Estimates, from a fitted model

ML-estimated bandgap [electron-volts]
CsLaSe<sub>2</sub> 3.20
Tl<sub>0.99</sub>K<sub>0.01</sub>CrO<sub>3</sub> 1.37
ordered Mg<sub>0.5</sub>Hg<sub>0.5</sub>Se 1.46
Ca0.94Sr1.06SnO4 4.77
Cs<sub>4</sub>SnAs<sub>3</sub>Se<sub>7</sub> 1.61
Li<sub>2.8</sub>Na<sub>0.2</sub>VH<sub>6</sub>O<sub>7</sub> 4.15
SrPr<sub>2</sub>CuO<sub>5</sub> 2.00
Nb<sub>2</sub>Ru<sub>4</sub>O<sub>13</sub> 0.65
Cs<sub>3</sub>AlO<sub>0.45</sub>Te<sub>2.55</sub> (P2<sub>1</sub>/c) 2.67
Rb<sub>3</sub>Mn<sub>2</sub>Mo<sub>2</sub>F<sub>19</sub> 3.12
Ca<sub>8</sub>NbN<sub>7</sub> 2.28
Sc<sub>0.99</sub>Cr<sub>0.01</sub>AsSe<sub>3</sub> 1.08
K6Zr1.4Hf0.6O7 4.32
Ba3Cu3Ge6O24H12 (R-3) 3.28
Si0.99Pb0.01 0.99
Rb<sub>2</sub>SrO<sub>2</sub> 3.73
CuGa<sub>0.12</sub>In<sub>0.88</sub>Te<sub>2</sub> 1.03
In<sub>1.92</sub>MnO<sub>6</sub>SrY<sub>0.08</sub> 1.97
Mn<sub>0.91</sub>Co<sub>0.1</sub>Se 2.50
NaY0.97Sc0.03S2 (R-3m) 3.88
K2Rb2Fe10O17 1.98
Sr<sub>3</sub>Ga<sub>0.8</sub>In<sub>0.2</sub>P<sub>3</sub> 1.36
Sr<sub>1.68</sub>Co<sub>1.32</sub>O<sub>4</sub> 0.93
EuZn0.6Cd0.4GeS4 2.48